At the ML-RPBE level, cubic Sc3Pd3Ru8Bi2 (110) (space group Pm-3m) shows a RPBE-calculated hydrogen adsorption energy ΔE_H* of -0.78 eV. At the ML-HSE06+SOC level, the InPSb (Sb fraction 0.5625)/In0.125Al0.1875Ga0.6875Sb heterojunction, coherently strained to (001)-oriented GaSb (remark: this method failed a lab check) shows a ΔEv (InP0.4375Sb0.5625 relative to In0.125Al0.1875Ga0.6875Sb) of -0.17 eV. According to ML-HSE06 hybrid DFT, tetragonal TlBiPa2O8 (space group I-4) has a predicted band gap Eg of 2.85 eV. According to ML-r2SCAN meta-GGA, hexagonal La3Al4Sn2 (space group P-62m) has a ħω_p of 2.81 eV. According to ML-r2SCAN meta-GGA, hexagonal ZnPd2P2 (10-12) (space group P6_3/mmc) has a surface energy of 0.67 J/m^2. According to ML-r2SCAN+rVV10, monolayer Bi2Te3 on a TiS2 electrode has an unrelaxed work of separation W_sep of 0.26 J/m^2. According to ML-r2SCAN meta-GGA, Si29.6La6.9O51.4N12.1 glass (remark: a learned potential made the glass) has an E_form of -2.66 eV per atom. According to ML-r2SCAN+rVV10 with HSE06 band edges, Si3Ge (112) [diamond structure (110)] grown on CsAgO (110) has a ΔEv (Si3Ge relative to CsAgO) of 1.22 eV. At the ML-HSE06+SOC level, the ZnCdSe (Zn fraction 0.1875)/Al0.75Ga0.25As0.4375Sb0.5625 heterojunction, coherently strained to (001)-oriented GaSb (remark: this method failed a lab check) shows a ΔEc (Al0.75Ga0.25As0.4375Sb0.5625 relative to Zn0.1875Cd0.8125Se) of 0.93 eV. According to ML-HSE06 hybrid DFT, the O self-interstitial in tetragonal Ca2SiO3Cl2 (space group I4/m) (remark: further charges may be stable) has a (+/0) defect level above the top of the valence band of 1.18 eV. According to ML-r2SCAN meta-GGA, the (0001) surface of Nb5As3 (space group P63/mcm) has a surface energy of 1.32 J/m^2. According to ML-r2SCAN+rVV10, monoclinic Ca2N2C (space group C2/c) has a formation energy per atom of -0.92 eV per atom. At the ML-r2SCAN meta-GGA level, triclinic C11H19Cl4N3O2Sn (10-1) (space group P-1) (from the bulk band edges) shows an E_vac − E_VBM of 6.42 eV. At the ML model of a dielectric-dependent hybrid+SOC level, β-Al1.5In0.25Ga0.25O3/β-Al0.75In0.5Ga0.75O3 on β-Al0.25In0.25Ga1.5O3(−201) (remark: this method failed a lab check) shows a ΔEc (β-Al0.75In0.5Ga0.75O3 relative to β-Al1.5In0.25Ga0.25O3) of -0.71 eV. At the ML-r2SCAN+rVV10 with HSE06 band edges level, I4/mcm SrS2(100) on Pm-3m K3AuO(110) shows a ΔEv (SrS2 relative to K3AuO) of -0.05 eV. According to ML-r2SCAN+rVV10, monoclinic (N2H5)(N5) (space group P2_1/c) has a hole eff. mass of 9.0 m_e.